Machine-learning estimates, not calculations

With estimated r2SCAN+rVV10, we obtain for HfTe3(001)/TaNi2(110) a work of separation of 1.8 J m⁻².

With estimated r2SCAN+rVV10, we obtain for NdHg(111)/ScPd3(111) a work of separation of 2.82 J m⁻².

With estimated r2SCAN+rVV10, we obtain for Zr5Ge3(10-10)/Ti2AlC(0001) a work of separation of 3.98 J m⁻².

Calculations on VN(100)/BaTe(100) with estimated r2SCAN+rVV10 (remark: this method failed a lab check: work of separation) yield a work of separation of 0.63 J m⁻².

Calculations on F-43m AlAs(110) on I-42d MgSiAs2(101) with estimated r2SCAN+rVV10 yield a work of separation of 0.96 J m⁻².

Calculations on Mn2Au(001)/Ni3C(10-14) with estimated r2SCAN+rVV10 yield a work of separation of 3.96 J m⁻².

Calculations on the Mo2C(110)–Nb(110) interface with estimated r2SCAN+rVV10 (remark: this method has passed no lab check, and failed one on pairs that react) yield a work of separation of 4.52 J m⁻².

With estimated r2SCAN+rVV10, we obtain for PbTe(100)/InGaO3(10-12) a work of separation of 0.67 J m⁻².

Calculations on Sr2ZnN2(001)/Cu3VS4(100) with estimated r2SCAN+rVV10 yield a work of separation of 1.39 J m⁻².

Calculations on HoHg(110)/Rh(110) with estimated r2SCAN+rVV10 yield a work of separation of 4.16 J m⁻².

With estimated r2SCAN+rVV10, we obtain for Ir2Si(001)/KYS2(10-11) (remark: this method failed a lab check: work of separation) a work of separation of 1 J m⁻².

Calculations on hexagonal YSi2(11-20)/WC(10-10) with estimated r2SCAN+rVV10 yield a work of separation of 2.61 J m⁻².

With estimated r2SCAN+rVV10, we obtain for InBi(001)/BaAgSb(10-10) (remark: this method failed a lab check: work of separation) a work of separation of 0.79 J m⁻².

Calculations on Pd2Si(0001)/CuS(0001) with estimated r2SCAN+rVV10 yield a work of separation of 1.82 J m⁻².

Calculations on Pt(111)/AlAs(110) with estimated r2SCAN+rVV10 (remark: this method failed a lab check: work of separation) yield a work of separation of 2.77 J m⁻².

With estimated r2SCAN+rVV10, we obtain for Fm-3m Pt(100) on P6/mmm YCo5(10-10) a work of separation of 4.4 J m⁻².